According to ML-r2SCAN, rhombohedral Cr5Co3Cu4Te8Se8 (space group R-3m) has an absolute value of the spin polarization at E_F of 19 %.